Rough figures, taken from calculations and perturbed at random

At the approximate HSE06 level, the nearest-neighbour configuration of Si on the Hf sublattice and substitutional N on the O site in monoclinic HfO2 (remark: the host may rearrange around N_O(+3)) shows a reaction energy gain for N_O(+3) + Si_Hf(0) → N_O–Si_Hf(+3) of 2.45 eV.

At the approximate HSE06 level, a nearest-neighbor pair of a missing oxygen atom and nitrogen at an oxygen site in anatase TiO2 (remark: N_O–v_O(+1) is lower with its parts further apart; a level of N_O–v_O may be missing) shows an energy gain upon N_O(-1) + v_O(+2) → N_O–v_O(+1) of -0.2 eV.

At the approximate HSE06 level, the 1NN complex of the O vacancy with an extra H atom between lattice sites in HfZrO4 (Pc) (an ordered alloy) (remark: the atom fills the vacancy) shows a complex binding energy, v_O(0) + H_i(+1) → v_O–H_i(+1) of 2.99 eV.

At the approximate HSE06 level, a complex of substitutional F on the O site and the V_O defect at nearest-neighbour separation in wurtzite ZnO shows a binding energy for E_F pinned at the conduction band's bottom of -0.26 eV.

According to approximate HSE06, a single B atom replacing C as a nearest neighbour of the H interstitial in beta-SiC has a complex binding energy, B_C(-1) + H_i(+1) → B_C–H_i(0) of 1.62 eV.

At the approximate HSE06 level, one Sc atom in place of a host Ga atom immediately neighbouring Mn on the Ga sublattice in wurtzite GaN (P63mc) shows a binding energy of the complex formed via Mn_Ga(+1) + Sc_Ga(0) → Mn_Ga–Sc_Ga(+1) of -0.03 eV.

According to approximate HSE06, interstitial hydrogen beside nitrogen substituting for oxygen in orthorhombic Si2N2O has a complex binding energy for total charge +1 of 0.94 eV.

According to approximate HSE06, the Be_Ga-Li_i complex in monoclinic Ga2O3 has a pair binding energy at total charge +1 of 0.35 eV.